Formula	Space group	Case	Functional	Remark	Result
BaTi₄O₉ (barium tetratitanate)	Pmmn	Nb-for-Ti substitution, in the growth limit that most favours this defect	ML-r²SCAN with HSE06 band edges	further charges may be stable	formation energy for E_F in the middle of the band gap -0.69 eV
Ni₃B(010) (Pnma)/Mg₂Ge(111) (Fm3̄m) Schottky contact	-	-	ML-r²SCAN+rVV10 with HSE06 band edges	this method failed a lab check	barrier height Φ_Bn 0.13 eV
Au2ThBr4Cl2	P42/mnm	(001) surface	ML-r²SCAN+rVV10	-	surface energy 0.15 J/m^2
AgSbO₃–LaAl₀.₇₅Sc₀.₂₅O₃ heterointerface grown on PbHf₀.₇₅Sn₀.₂₅O₃(001)	-	-	an ML model of a dielectric-dependent hybrid with spin–orbit coupling	this method failed a lab check	barrier height for electrons going from the first layer to the second layer 3.95 eV
film of Mg₃Be on amorphous HfO₂	-	-	ML-r2SCAN	a learned potential made the glass; this method failed a lab check	eWF 3.31 eV
amorphous Ag₀.₃₅Ge₀.₃₈Te₀.₁₅S₀.₁₂	-	-	ML-r²SCAN+rVV10	a learned potential made the glass	Young's modulus 46.0 GPa
La₂MgNi₄Zn₃	P4̄m2	-	ML-r2SCAN	-	ħω_p 3.95 eV
TaNb₄Si₇W₂N(101̄0)	P6₃/mcm	-	ML-r2SCAN	-	electron work function 4.61 eV
HfTi₂NiIr₂Al₃	Amm2	-	ML-r2SCAN	-	estimated band gap 0.00 eV
PdGeTe	P2₁3	-	ML-LDA	-	estimated band gap 0.00 eV
amorphous K₀.₈₁Y₀.₁₉O₀.₆₉	-	-	ML-r²SCAN+rVV10	a learned potential made the glass	Young's modulus 29.9 GPa
La₂NiI₂	R3m	-	ML-HSE06+D3	-	estimated band gap 0.33 eV
Li₃Hg₃Sn₅(331)	P4̄3m	-	ML-r²SCAN+rVV10	-	surface energy 0.58 J/m^2
Dy(GeN2)F	C2/c	-	ML-r²SCAN+rVV10	4f levels left out	estimated band gap 3.28 eV
Zn₇O₆S(111̄)	P2₁	-	ML-r2SCAN	-	ionization potential (IP) 6.16 eV
LaAl0.5Sc0.5O3/SrSnO3 on PrScO3(001)	-	-	an ML model of a dielectric-dependent hybrid with spin–orbit coupling	this method failed a lab check	barrier height for holes going from the first layer to the second layer 0.64 eV
Ba₀.₅Pb₀.₅SnO₃–SrHfO₃ heterointerface grown on BaTiO₃(001)	-	-	an ML model of a dielectric-dependent hybrid with spin–orbit coupling	this method failed a lab check	barrier height for electrons going from the first layer to the second layer 2.69 eV
amorphous yttrium aluminum silicon oxynitride (Al/(Y+Al+Si) = 0.32, Si/(Y+Al+Si) = 0.24, N/(N+O) = 0.15)	-	-	ML-r²SCAN+rVV10	a learned potential made the glass	energy of formation from the elements -3.16 eV/atom
Sn₇NbN₈(100)	Fm3̄m	-	ML-r2SCAN	-	fluorine adsorption energy calculated with the r²SCAN functional -0.89 eV
Zr2Ni2As3	C2/m	Ni migration by the vacancy mechanism, path: the easiest	ML-r²SCAN+rVV10 on a learned potential's paths	-	diffusion barrier 1.49 eV
Sr₃ScInSb₄	C2	Zr-for-In substitution	ML-HSE06	further charges may be stable	ε(+1/0) − E_v 0.81 eV
BaCaLa₂O₂F₆	R3m	-	ML-r²SCAN, quasi-harmonic to first order	-	average linear CTE at 300 K (r2SCAN) 16.9 ppm/K
YScSi₂W₂C(011̄2)	R3̄m	-	ML-r2SCAN	-	electron work function 3.88 eV
Ti16Sn3VO40	P1	-	ML-HSE06	-	estimated band gap 2.76 eV